ML estimates for known or invented materials (not calculations).

Calculations on a Pd$_{10}$Ag$_2$AlO$_{16}$(010) slab (space group Cmmm) with ML-DFT (r2SCAN) yield a work function φ of 5.13 eV.